Formula	Method	Remark	Young's modulus [GPa]
glassy Nb53Al26H21 (ρ = 2.076 g/cm³)	ML-r2SCAN+rVV10	a learned potential made the glass	137
amorphous Ir68Hf17Ta11La4 oxynitride with 38% N	ML-r2SCAN+rVV10	a learned potential made the glass	125
glassy Ga39Sb17Se44	ML-r2SCAN+rVV10	a learned potential made the glass	42.4
glassy Ge9P20Te36Se35	ML-r2SCAN+rVV10	a learned potential made the glass	17.3
glassy Fe48Co11B41	ML-r2SCAN	a learned potential made the glass; the modulus is about 15% above a fully relaxed glass's	227
glassy Ca0.8B0.2O0.157N0.629	ML-r2SCAN+rVV10	a learned potential made the glass	52.8
glassy Ge10Te67S23	ML-r2SCAN+rVV10	a learned potential made the glass	18.5
glassy 39.8La2O3-43.8HfO2-16.4Ta2O5 (mol%)	ML-r2SCAN+rVV10	a learned potential made the glass	96
glassy 42.1Al2O3-23.1Nb2O5-34.7HfO2 (mol%)	ML-r2SCAN+rVV10	a learned potential made the glass	130
glassy Si25B35C12N28 (ρ = 2.525 g/cm³)	ML-r2SCAN+rVV10	a learned potential made the glass	220
a-Co48Fe28Ta14Nb10	ML-r2SCAN	a learned potential made the glass; the modulus is about 15% above a fully relaxed glass's	157
amorphous Fe83Mg17	ML-r2SCAN	a learned potential made the glass; the modulus is about 15% above a fully relaxed glass's	114
glassy 24.4B2O3-23.7Al2O3-37TiO2-14.8SiO2 (mol%)	ML-r2SCAN+rVV10	a learned potential made the glass	85
glassy Al21Si37Se42	ML-r2SCAN+rVV10	a learned potential made the glass	51.5
amorphous Ca81Ti13Fe6	ML-r2SCAN	a learned potential made the glass; the modulus is about 15% above a fully relaxed glass's	19.1
a-Co66Zr24Ga10	ML-r2SCAN	a learned potential made the glass; the modulus is about 15% above a fully relaxed glass's	124